# Neural-network predictions for materials that may not exist

With ML-HSE06 + spin-orbit coupling, we obtain for In0.125Ga0.875As0.125Sb0.875/InP0.6875Sb0.3125 on InP(110) (remark: this method failed a lab check) a VBM of In0.125Ga0.875As0.125Sb0.875 relative to InP0.6875Sb0.3125 of 0.50 eV.
With ML-HSE06 + spin-orbit coupling, we obtain for the In0.6875Al0.3125As0.6875Sb0.3125/In0.25Al0.75As0.375Sb0.625 heterojunction on a (001) In0.25Al0.75Sb substrate (remark: this method failed a lab check) a VBM of In0.6875Al0.3125As0.6875Sb0.3125 relative to In0.25Al0.75As0.375Sb0.625 of 0.02 eV.
With ML-HSE06 + spin-orbit coupling, we obtain for GaAs0.625Sb0.375/Hg0.0625Zn0.125Cd0.8125Se on In0.5Al0.5As(001) (remark: this method failed a lab check) a VBM of GaAs0.625Sb0.375 relative to Hg0.0625Zn0.125Cd0.8125Se of 1.04 eV.
Calculations on the Cd0.5625Zn0.4375Se/In0.3125Al0.6875As0.875Sb0.125 heterojunction on a (001) InP substrate with ML-HSE06 + spin-orbit coupling (remark: this method failed a lab check) yield a VBM of Zn0.4375Cd0.5625Se relative to In0.3125Al0.6875As0.875Sb0.125 of -0.74 eV.
Calculations on In0.0625Ga0.9375Sb/In0.125Al0.75Ga0.125P on GaP(001) with ML-HSE06 + spin-orbit coupling (remark: this method failed a lab check) yield a VBM of In0.0625Ga0.9375Sb relative to In0.125Al0.75Ga0.125P of 2.16 eV.
Calculations on the InP/Ga0.75In0.25P heterojunction on a (001) GaAs0.5625Sb0.4375 substrate with ML-HSE06 + spin-orbit coupling (remark: this method failed a lab check) yield a VBM of InP relative to In0.25Ga0.75P of -0.24 eV.
With ML-HSE06 + spin-orbit coupling, we obtain for In0.375Al0.625Sb/In0.4375Ga0.5625Sb on InSb(110) (remark: this method failed a lab check) a VBM of In0.375Al0.625Sb relative to In0.4375Ga0.5625Sb of -0.25 eV.
With ML-HSE06 + spin-orbit coupling, we obtain for the ZnTe/Zn0.625Cd0.375S0.0625Se0.625Te0.3125 heterojunction on a (001) Al0.6875Ga0.3125P substrate (remark: this method failed a lab check) a VBM of ZnTe relative to Zn0.625Cd0.375S0.0625Se0.625Te0.3125 of 0.63 eV.
Calculations on the Ga0.625Al0.375As/GaAs heterojunction on a (001) In0.375Ga0.625As substrate with ML-HSE06 + spin-orbit coupling (remark: this method failed a lab check) yield a VBM of Al0.375Ga0.625As relative to GaAs of -0.21 eV.
With ML-HSE06 + spin-orbit coupling, we obtain for the AlSb0.4375As0.5625/Ga0.9375In0.0625Sb heterojunction on a (110) GaAs0.3125Sb0.6875 substrate (remark: this method failed a lab check) a VBM of AlAs0.5625Sb0.4375 relative to In0.0625Ga0.9375Sb of -0.94 eV.
Calculations on the Zn0.4375Hg0.5625S/Si heterojunction on a (001) Zn0.03Cd0.97S substrate with ML-HSE06 + spin-orbit coupling (remark: this method failed a lab check) yield a VBM of Hg0.5625Zn0.4375S relative to Si of -0.76 eV.
With ML-HSE06 + spin-orbit coupling, we obtain for In0.4375Ga0.5625P/In0.375Al0.625P on Al0.5625Ga0.4375As(110) (remark: this method failed a lab check) a VBM of In0.4375Ga0.5625P relative to In0.375Al0.625P of 0.31 eV.